Neural-network predictions for known or invented materials (not simulated directly)

Calculations on MoSc2O6 in Pbca with ML-r2SCAN+U and HSE06 yield a high-frequency dielectric constant of 4.97. With ML-r2SCAN with hybrid band edges, we obtain for SiGe with an a-Ga0.6Nd0.4O1.5 overlayer (remark: a learned potential made the glass; this method failed a lab check; 4f levels left out) a conduction band offset E_c(Ga0.6Nd0.4O1.5) − E_c(SiGe) of 1.06 eV. Calculations on the W5Si3/4H-SiC (0001) metal-semiconductor junction with ML-r2SCAN with HSE06 band edges (remark: this method failed a lab check) yield a Schottky barrier Φ_n of 1.42 eV. Calculations on In5Lu6SbO18 in P1 with ML-r2SCAN yield a lattice contribution to the thermal conductivity at 300 K (directional average, single isotope per element, r2SCAN + BTE) of 4.2 W/(m K). Calculations on CeO2 (111) covered by Cu3Au (111) with ML-r2SCAN+rVV10 with HSE06 band edges yield a Schottky barrier Φ_n of 0.82 eV. Calculations on Ca3SbP in P21/c with ML-r2SCAN+rVV10 yield a shear elastic modulus of 24.0 GPa. Calculations on Tc3V6Mg2O9 in I222 with ML-r2SCAN yield a predicted energy band gap of 0.00 eV. With ML-r2SCAN, we obtain for the (11-20) surface of Mg2HfN2 in P63mc a surface formation energy of 1.33 J/m². Calculations on a (3 1 0)-oriented Y8C3O2 surface in C2/m with ML-LDA yield a surface formation energy of 1.18 J/m². Calculations on OsCsKF6 in Pbca with ML-HSE06 yield a predicted energy band gap of 2.39 eV. Calculations on a-As0.28Te0.72 with an ML model of a learned potential yield a mass density ρ_m of 5.59 g/cm3. With ML-r2SCAN+rVV10, we obtain for a-Ge0.61Al0.29Sn0.1O1.855 (remark: a learned potential made the glass) an E-modulus of 78 GPa.